Rough figures, taken from calculations and perturbed at random.

Density functional theory with approximate r2SCAN puts the metastable trap level E_t − E_v (-/2-) for the (Be_Al + Ge_Al) complex in wurtzite AlN at about 4.3 eV.
At the approximate r2SCAN+rVV10 with HSE06 band edges level, the n-type SBH for monolayer PdSe2 contacted by HfSiS (remark: this method failed a lab check: a barrier's change between two contacts, against spectra) is about 1.0 eV.
For a system consisting of the (N_O + Ti_Hf) complex in ordered Hf0.5Zr0.5O2 (Pc, ordered alloy phase), the approximate r2SCAN E(d = 4.24 Å) − E(nearest pair) for q = -1 (lowest found) is 0.2 eV.
The trap level E_t − E_v (-/2-) for Be on B's site next to C on As's site in cubic BAs (F-43m), according to approximate HSE06, is about 0.25 eV.
For reference, the approximate r2SCAN vacancy formation energy for Al-vacancy-assisted migration of Al-site vanadium in fcc Al (Fm-3m) is 0.71 eV.
Next is Al in place of Ga or In at the interface of In0.5Ga0.5P on GaAs(001) (1.56×10¹⁴ per cm²), where approximate HSE06 puts the impurity energy difference (In0.5Ga0.5P bulk minus GaAs bulk) at -0.1 eV.
Modelling Cr in Mo at 550 K with approximate r2SCAN, one finds that the free energy of grain boundary segregation is about -0.54 eV.
Density functional theory with approximate r2SCAN puts the strongest segregation energy for Tc in Ti at 850 K at -0.8 eV.
For the interface of MgTe with CdSe0.125Te0.875 on MgTe(001), the approximate HSE06 + SOC CBM of CdSe0.125Te0.875 relative to MgTe is about -1.3 eV.
